| compound | symmetry | system | theory | work function [eV] |
|---|---|---|---|---|
| ScZr2Mg intermetallic | I4/mmm, tetragonal | (101) facet | ML-DFT (r2SCAN) | 3.48 |
| Hg3Ru2O7 (mercury ruthenium oxide) | I4/mmm, tetragonal | (213) facet | ML-DFT (r2SCAN) | 5.25 |
| SrLu3Ni2 intermetallic | R-3m, rhombohedral | (01-12) facet | ML-DFT (r2SCAN) | 2.76 |
| La2Ga2Sn3 intermetallic | C2/m, monoclinic | (201) facet | ML-DFT (r2SCAN) | 3.75 |